Estimates for ideal, clean interfaces

With estimated r2SCAN+rVV10, we obtain for the HfO2(101) (tetragonal zirconia type)–Pb(001) interface (remark: this method failed a lab check: a work of adhesion's change between two substrates) a work of separation of 0.4 J/m2.

Calculations on orthorhombic Sr3P4(110) grown on cubic NaCl(110) with estimated r2SCAN+rVV10 yield a work of separation of 0.6 J/m2.

With estimated r2SCAN+rVV10, we obtain for rhombohedral Ni3S2(10-11) grown on sodalite-type Ca4Al6O13(100) (remark: this method failed a lab check: work of separation) a work of separation of 0.6 J/m2.

Calculations on cubic GaSb(110) grown on half-Heusler NbFeSb(110) with estimated r2SCAN+rVV10 yield a work of separation of 2.4 J/m2.

Calculations on Be(0001) on ZrO2(110) (polar orthorhombic hafnia structure) with estimated r2SCAN+rVV10 (remark: this method failed a lab check: a work of adhesion's change between two substrates) yield a work of separation of 1.6 J/m2.

With estimated r2SCAN+rVV10, we obtain for NaCl-type TbTe(100) grown on tetragonal CsAgO(110) (remark: this method failed a lab check: work of separation) a work of separation of 0.6 J/m2.

With estimated r2SCAN+rVV10, we obtain for tetragonal TiGa3(112) grown on orthorhombic Gd3NbO7(010) (remark: this method failed a lab check: work of separation) a work of separation of 1.1 J/m2.

Calculations on the TiAl-terminated antiperovskite-type Ti3AlN(111)–Rh(001) interface with estimated r2SCAN+rVV10 (remark: this method has passed no lab check, and failed one on pairs that react) yield a work of separation of 6.1 J/m2.

Calculations on the HfO2(210) (polar orthorhombic hafnia type)–Ba(110) interface with estimated r2SCAN+rVV10 (remark: this method failed a lab check: a work of adhesion's change between two substrates) yield a work of separation of 1.3 J/m2.

Calculations on the Si-terminated FeSi-type CoSi(111)–Sr(111) interface with estimated r2SCAN+rVV10 (remark: this method has passed no lab check, and failed one on pairs that react) yield a work of separation of 2.5 J/m2.

Calculations on body-centered cubic Ra(100) grown on CsCl-type HoMg(100) with estimated r2SCAN+rVV10 yield a work of separation of 1.1 J/m2.

With estimated r2SCAN+rVV10, we obtain for P6422 TaSi2(0001) on Pm-3m ScPt3(111) a work of separation of 4.4 J/m2.

With estimated r2SCAN+rVV10, we obtain for CuAu-I-type MnPt(110) grown on chalcopyrite CuAlTe2(001) (remark: this method failed a lab check: work of separation) a work of separation of 1.8 J/m2.

Calculations on cubic SrHg(111) grown on cubic CoAl2O4(111) with estimated r2SCAN+rVV10 (remark: this method failed a lab check: work of separation) yield a work of separation of 2.3 J/m2.

Calculations on the TiAl-terminated antiperovskite-type Ti3AlC(001)–Ir(111) interface with estimated r2SCAN+rVV10 (remark: this method has passed no lab check, and failed one on pairs that react) yield a work of separation of 4.8 J/m2.

Calculations on Fm-3m TiN(100) on P6/mmm YGa2(0001) with estimated r2SCAN+rVV10 yield a work of separation of 1.6 J/m2.